interface of Bi<sub>0.5</sub>Y<sub>0.5</sub>ScO<sub>3</sub> with BaTiO<sub>3</sub>, coherently strained to (001)-oriented NaTa<sub>0.25</sub>Nb<sub>0.75</sub>O<sub>3</sub>; an ML model of a dielectric-dependent hybrid + spin-orbit coupling (remark: this method failed a lab check); electron barrier from the first layer into the second: -1.8 eV
β-Al0.5In0.5GaO3/β-Al0.75Ga1.25O3 on β-AlGaO3(010); an ML model of a dielectric-dependent hybrid + spin-orbit coupling (remark: this method failed a lab check); electron barrier from the first layer into the second: 1.0 eV
interface of SrGe<sub>0.75</sub>Hf<sub>0.25</sub>O<sub>3</sub> with BiGaO<sub>3</sub>, coherently strained to (001)-oriented PbGeO<sub>3</sub>; an ML model of a dielectric-dependent hybrid + spin-orbit coupling (remark: this method failed a lab check); electron barrier from the first layer into the second: -0.3 eV
interface of β-Ga<sub>1.25</sub>Al<sub>0.75</sub>O<sub>3</sub> with β-In<sub>0.25</sub>Al<sub>0.75</sub>GaO<sub>3</sub>, coherently strained to (010)-oriented β-AlIn<sub>0.25</sub>Ga<sub>0.75</sub>O<sub>3</sub>; an ML model of a dielectric-dependent hybrid + spin-orbit coupling (remark: this method failed a lab check); electron barrier from the first layer into the second: -0.3 eV
interface of Ag<sub>0.5</sub>K<sub>0.5</sub>NbO<sub>3</sub> with KSb<sub>0.75</sub>Ta<sub>0.25</sub>O<sub>3</sub>, coherently strained to (001)-oriented K<sub>0.5</sub>Na<sub>0.5</sub>Ta<sub>0.75</sub>Nb<sub>0.25</sub>O<sub>3</sub>; an ML model of a dielectric-dependent hybrid + spin-orbit coupling (remark: this method failed a lab check); electron barrier from the first layer into the second: -0.2 eV
interface of PbTi<sub>0.75</sub>Zr<sub>0.25</sub>O<sub>3</sub> with K<sub>0.5</sub>Na<sub>0.5</sub>Ta<sub>0.5</sub>Nb<sub>0.5</sub>O<sub>3</sub>, coherently strained to (001)-oriented PbSnO<sub>3</sub>; an ML model of a dielectric-dependent hybrid + spin-orbit coupling (remark: this method failed a lab check); electron barrier from the first layer into the second: 0.0 eV
β-Al0.5In0.25Ga1.25O3/β-Al0.75In0.25GaO3 on β-Ga2O3(010); an ML model of a dielectric-dependent hybrid + spin-orbit coupling (remark: this method failed a lab check); electron barrier from the first layer into the second: 0.3 eV
interface of SrTi<sub>0.25</sub>Hf<sub>0.75</sub>O<sub>3</sub> with YLuO<sub>3</sub>, coherently strained to (001)-oriented La<sub>0.5</sub>Y<sub>0.5</sub>Ga<sub>0.75</sub>In<sub>0.25</sub>O<sub>3</sub>; an ML model of a dielectric-dependent hybrid + spin-orbit coupling (remark: this method failed a lab check); electron barrier from the first layer into the second: 2.3 eV
β-Al0.75Ga1.25O3/β-Al1.25In0.25Ga0.5O3 on β-AlGaO3(001); an ML model of a dielectric-dependent hybrid + spin-orbit coupling (remark: this method failed a lab check); electron barrier from the first layer into the second: 0.0 eV
interface of SrSn<sub>0.25</sub>Zr<sub>0.75</sub>O<sub>3</sub> with BiScO<sub>3</sub>, coherently strained to (001)-oriented KTaO<sub>3</sub>; an ML model of a dielectric-dependent hybrid + spin-orbit coupling (remark: this method failed a lab check); electron barrier from the first layer into the second: -1.4 eV
interface of AgSb<sub>0.75</sub>Ta<sub>0.25</sub>O<sub>3</sub> with SrTiO<sub>3</sub>, coherently strained to (001)-oriented SrTiO<sub>3</sub>; an ML model of a dielectric-dependent hybrid + spin-orbit coupling (remark: this method failed a lab check); electron barrier from the first layer into the second: 1.0 eV
interface of KTaO<sub>3</sub> with Pb<sub>0.5</sub>Ba<sub>0.5</sub>ZrO<sub>3</sub>, coherently strained to (001)-oriented La<sub>0.5</sub>Bi<sub>0.5</sub>In<sub>0.5</sub>Y<sub>0.5</sub>O<sub>3</sub>; an ML model of a dielectric-dependent hybrid + spin-orbit coupling (remark: this method failed a lab check); electron barrier from the first layer into the second: 1.2 eV
Ba0.5Sr0.5TiO3/SrSnO3 on Ba0.5Ca0.5Hf0.5Ti0.5O3(001); an ML model of a dielectric-dependent hybrid + spin-orbit coupling (remark: this method failed a lab check); electron barrier from the first layer into the second: 0.2 eV
interface of SrSnO<sub>3</sub> with Pb<sub>0.5</sub>Sr<sub>0.5</sub>SnO<sub>3</sub>, coherently strained to (001)-oriented BiScO<sub>3</sub>; an ML model of a dielectric-dependent hybrid + spin-orbit coupling (remark: this method failed a lab check); electron barrier from the first layer into the second: 0.1 eV
KNbO3/YAl0.25In0.75O3 on SrTiO3(001); an ML model of a dielectric-dependent hybrid + spin-orbit coupling (remark: this method failed a lab check); electron barrier from the first layer into the second: 2.5 eV
interface of β-Al<sub>1.25</sub>In<sub>0.25</sub>Ga<sub>0.5</sub>O<sub>3</sub> with β-In<sub>0.25</sub>Al<sub>0.75</sub>GaO<sub>3</sub>, coherently strained to (001)-oriented β-AlGaO<sub>3</sub>; an ML model of a dielectric-dependent hybrid + spin-orbit coupling (remark: this method failed a lab check); electron barrier from the first layer into the second: -0.2 eV
interface of CaZrO<sub>3</sub> with SrTi<sub>0.5</sub>Zr<sub>0.5</sub>O<sub>3</sub>, coherently strained to (001)-oriented SrTiO<sub>3</sub>; an ML model of a dielectric-dependent hybrid + spin-orbit coupling (remark: this method failed a lab check); electron barrier from the first layer into the second: -1.4 eV
β-Al1.25In0.25Ga0.5O3/β-Al1.5In0.5O3 on β-Ga2O3(−201); an ML model of a dielectric-dependent hybrid + spin-orbit coupling (remark: this method failed a lab check); electron barrier from the first layer into the second: 0.2 eV
interface of β-Ga<sub>1.5</sub>Al<sub>0.5</sub>O<sub>3</sub> with β-Al<sub>0.25</sub>In<sub>0.25</sub>Ga<sub>1.5</sub>O<sub>3</sub>, coherently strained to (001)-oriented β-Al<sub>1.25</sub>In<sub>0.25</sub>Ga<sub>0.5</sub>O<sub>3</sub>; an ML model of a dielectric-dependent hybrid + spin-orbit coupling (remark: this method failed a lab check); electron barrier from the first layer into the second: -0.4 eV
interface of KSbO<sub>3</sub> with CaSnO<sub>3</sub>, coherently strained to (001)-oriented Sr<sub>0.5</sub>Ca<sub>0.5</sub>HfO<sub>3</sub>; an ML model of a dielectric-dependent hybrid + spin-orbit coupling (remark: this method failed a lab check); electron barrier from the first layer into the second: 2.8 eV
interface of β-Ga<sub>1.75</sub>Al<sub>0.25</sub>O<sub>3</sub> with β-In<sub>0.5</sub>Al<sub>0.5</sub>GaO<sub>3</sub>, coherently strained to (001)-oriented β-AlIn<sub>0.25</sub>Ga<sub>0.75</sub>O<sub>3</sub>; an ML model of a dielectric-dependent hybrid + spin-orbit coupling (remark: this method failed a lab check); electron barrier from the first layer into the second: -0.3 eV
interface of SrSnO<sub>3</sub> with PbGe<sub>0.5</sub>Zr<sub>0.5</sub>O<sub>3</sub>, coherently strained to (001)-oriented Ba<sub>0.5</sub>Sr<sub>0.5</sub>TiO<sub>3</sub>; an ML model of a dielectric-dependent hybrid + spin-orbit coupling (remark: this method failed a lab check); electron barrier from the first layer into the second: 0.1 eV
interface of KNb<sub>0.5</sub>Ta<sub>0.5</sub>O<sub>3</sub> with BiScO<sub>3</sub>, coherently strained to (001)-oriented SrHf<sub>0.25</sub>Ti<sub>0.75</sub>O<sub>3</sub>; an ML model of a dielectric-dependent hybrid + spin-orbit coupling (remark: this method failed a lab check); electron barrier from the first layer into the second: 1.1 eV
interface of BaHf<sub>0.25</sub>Zr<sub>0.75</sub>O<sub>3</sub> with Pb<sub>0.5</sub>Sr<sub>0.5</sub>HfO<sub>3</sub>, coherently strained to (001)-oriented La<sub>0.5</sub>Y<sub>0.5</sub>Ga<sub>0.25</sub>Sc<sub>0.75</sub>O<sub>3</sub>; an ML model of a dielectric-dependent hybrid + spin-orbit coupling (remark: this method failed a lab check); electron barrier from the first layer into the second: -0.1 eV
interface of β-AlGa<sub>0.75</sub>In<sub>0.25</sub>O<sub>3</sub> with β-Ga<sub>2</sub>O<sub>3</sub>, coherently strained to (−201)-oriented β-AlGaO<sub>3</sub>; an ML model of a dielectric-dependent hybrid + spin-orbit coupling (remark: this method failed a lab check); electron barrier from the first layer into the second: -0.6 eV
interface of β-In<sub>0.25</sub>Al<sub>0.75</sub>GaO<sub>3</sub> with β-Al<sub>0.5</sub>In<sub>0.25</sub>Ga<sub>1.25</sub>O<sub>3</sub>, coherently strained to (001)-oriented β-AlIn<sub>0.5</sub>Ga<sub>0.5</sub>O<sub>3</sub>; an ML model of a dielectric-dependent hybrid + spin-orbit coupling (remark: this method failed a lab check); electron barrier from the first layer into the second: -0.2 eV
interface of AgNbO<sub>3</sub> with K<sub>0.5</sub>Ag<sub>0.5</sub>Ta<sub>0.25</sub>Nb<sub>0.75</sub>O<sub>3</sub>, coherently strained to (001)-oriented Ba<sub>0.5</sub>Pb<sub>0.5</sub>SnO<sub>3</sub>; an ML model of a dielectric-dependent hybrid + spin-orbit coupling (remark: this method failed a lab check); electron barrier from the first layer into the second: 0.1 eV
interface of KNb<sub>0.5</sub>Ta<sub>0.5</sub>O<sub>3</sub> with SrHfO<sub>3</sub>, coherently strained to (001)-oriented SrZrO<sub>3</sub>; an ML model of a dielectric-dependent hybrid + spin-orbit coupling (remark: this method failed a lab check); electron barrier from the first layer into the second: 2.7 eV
β-In0.5Ga1.5O3/β-Al0.75Ga1.25O3 on β-Ga2O3(−201); an ML model of a dielectric-dependent hybrid + spin-orbit coupling (remark: this method failed a lab check); electron barrier from the first layer into the second: 0.8 eV
interface of BaTiO<sub>3</sub> with Ag<sub>0.5</sub>K<sub>0.5</sub>NbO<sub>3</sub>, coherently strained to (001)-oriented YLuO<sub>3</sub>; an ML model of a dielectric-dependent hybrid + spin-orbit coupling (remark: this method failed a lab check); electron barrier from the first layer into the second: -0.4 eV
interface of La<sub>0.5</sub>Bi<sub>0.5</sub>Al<sub>0.5</sub>Sc<sub>0.5</sub>O<sub>3</sub> with KNbO<sub>3</sub>, coherently strained to (001)-oriented Ba<sub>0.5</sub>Pb<sub>0.5</sub>Sn<sub>0.5</sub>Ti<sub>0.5</sub>O<sub>3</sub>; an ML model of a dielectric-dependent hybrid + spin-orbit coupling (remark: this method failed a lab check); electron barrier from the first layer into the second: -1.5 eV
interface of Ca<sub>0.5</sub>Pb<sub>0.5</sub>Zr<sub>0.5</sub>Ge<sub>0.5</sub>O<sub>3</sub> with KNbO<sub>3</sub>, coherently strained to (001)-oriented NaNbO<sub>3</sub>; an ML model of a dielectric-dependent hybrid + spin-orbit coupling (remark: this method failed a lab check); electron barrier from the first layer into the second: -2.6 eV